# Estimates from a network trained on simulations for possibly hypothetical materials

Na(110) on Sn-ended SrSnO3(010) (orthorhombic perovskite structure) was studied in ML-r2SCAN+rVV10 (remark: this method failed a lab check), where its work of interfacial separation per unit area equals 1.76 J/m2.
Within ML-r²SCAN, Hf in dilute solid solution in Ag (silver) is found to have a solution enthalpy referenced to the pure solute element of 0.55 eV.
3C-SiC with an amorphous Nb0.7Zr0.3O2.01N0.22 overlayer was studied in ML-r2SCAN with hybrid band edges (remark: a learned potential made the glass; this method failed a lab check), where its conduction band offset (CBO, Nb0.7Zr0.3O2.01N0.22 minus 3C-SiC) equals 0.66 eV.
Within ML-r²SCAN, triclinic YBe4InSi4N10 (No. 2) is found to have an ion-clamped dielectric constant (r²SCAN) of 4.81.
A (0 1 0) slab of orthorhombic V3ZnC (No. 63) was studied in ML-r²SCAN, where its vacuum work function equals 4.39 eV.
Within ML-HSE06+SOC, the junction between In0.375Ga0.625As0.6875Sb0.3125 and In0.5625Al0.1875Ga0.25As (substrate: InAs(001)) (remark: this method failed a lab check) is found to have a barrier height for holes going from In0.375Ga0.625As0.6875Sb0.3125 to In0.5625Al0.1875Ga0.25As of 0.32 eV.
A (10-14) slab of rhombohedral Ti19As12C3N (No. 160) was studied in ML-BEEF-vdW, on RPBE's structures, where its E_ads(O) from BEEF-vdW equals -2.48 eV.
Within ML-r2SCAN+rVV10 with HSE06 band edges, a Ni (100) contact to ML PdS2 (remark: this method failed a lab check) is found to have an n-type Schottky barrier height of 0.80 eV.
Within ML-r²SCAN, an amorphous SiO2–HfO2 dielectric stack incorporating a layer of Ba–P–O with cation fractions of 50% Ba and 50% P (remark: a learned potential made the glass; this method failed a lab check; the HfO2 is largely crystalline) is found to have a ΔVth of -0.846 V.
Within ML-r2SCAN+rVV10 with HSE06 band edges, the orthorhombic LiC (011)/cubic ScPtSb (110) interface is found to have a barrier height for holes going from LiC to ScPtSb of -3.98 eV.
A neutral missing aluminum atom (VAl) in triclinic Al3Te7AsSe2S15 (No. 2) (Al-rich chemical potentials) was studied in ML-r2SCAN+rVV10, where its E_form equals 4.54 eV.
monoclinic Mg2HgTe3 (No. 9) was studied in ML-r²SCAN, where its ε(0) equals 10.6.
tetragonal SrNiSn (No. 129) was studied in ML-r²SCAN, where its B0 equals 44.7 GPa.
BaWO4 (001) (scheelite structure) with a Tl (0001) overlayer was studied in ML-r2SCAN+rVV10 (remark: this method failed a lab check), where its work of interfacial separation per unit area equals 0.35 J/m2.
an As (0001) contact to ML PtS2 was studied in ML-r2SCAN+rVV10 with HSE06 band edges (remark: this method failed a lab check), where its n-type Schottky barrier height equals 0.43 eV.
Mo3S4 on c-BN(001) was studied in ML-r2SCAN with HSE06 band edges (remark: this method failed a lab check), where its n-type Schottky barrier height equals 3.54 eV.
a film of MgRh on AlN (10-10) was studied in ML-r2SCAN with HSE06 band edges (remark: this method failed a lab check), where its n-type Schottky barrier height equals 2.99 eV.
Within ML-DD-r2SCANH with spin-orbit coupling, monoclinic Na4ScInMoSe8 (No. 4) is found to have an estimated band gap of 1.37 eV.
Within ML-r²SCAN, TiRu on amorphous SiO2 (remark: a learned potential made the glass; this method failed a lab check) is found to have an effective work function of the metal on the dielectric of 3.90 eV.
Within ML-r²SCAN, cubic ScB3O6 (No. 206) is found to have an estimated band gap of 4.74 eV.
a film of TiSb2 on F-terminated diamond (001) was studied in ML-r2SCAN with HSE06 band edges (remark: this method failed a lab check), where its n-type Schottky barrier height equals 1.03 eV.
Within ML-r2SCAN+rVV10, a hexagonal Pd2Si (10-10)/trigonal Te (10-10) junction (remark: this method failed a lab check) is found to have an interface separation energy of 1.36 J/m2.
Within ML-r2SCAN with HSE06 band edges, a substitutional chromium impurity at the gallium site (CrGa) in monoclinic Ga2O3 (gallium oxide) (No. 12) (Δμ at the growth limit of lowest defect ΔHf) (remark: further charges may be stable) is found to have an energy of defect formation with the Fermi level at the gap centre of -0.02 eV.
Within ML-r2SCAN+rVV10 with HSE06 band edges, a cubic TiW (111) [bcc (111)] contact to orthorhombic CaZrO3 (010) (remark: this method failed a lab check) is found to have an n-type Schottky barrier height of 1.47 eV.
Migration of the aluminum interstitial in rhombohedral SrAl2Ge2As2 (No. 166) (path: the easiest) was studied in ML-r2SCAN on a learned potential's paths, where its diffusion barrier equals 0.68 eV.
a film of YH2 on N-terminated diamond (110) was studied in ML-r2SCAN with HSE06 band edges (remark: this method failed a lab check), where its n-type Schottky barrier height equals 2.38 eV.
A (0001) slab of trigonal Mo2Ge (No. 162) was studied in ML-r²SCAN, where its r²SCAN ΔE_ads(O) equals -1.31 eV.
a-B31Fe29P40 was studied in ML-r²SCAN (remark: a learned potential made the glass; the modulus is about 15% above a fully relaxed glass's), where its Young's modulus equals 159 GPa.
Within ML-r2SCAN+U, orthorhombic Mg3Fe2Mn3O8 (No. 21) is found to have a B0 of 162 GPa.
Within ML-r2SCAN with HSE06's shift, a-P15S50Te35 (remark: a learned potential made the glass; this method failed a lab check) is found to have an estimated Tauc-plot optical bandgap of 0.98 eV.
orthorhombic Ba2RhZn (No. 38) was studied in ML-r2SCAN+rVV10, where its shear modulus equals 10.2 GPa.
Within ML-r²SCAN, tetragonal Sr2ZnSiS5 (No. 129) is found to have a ΔEf of -1.55 eV atom⁻¹.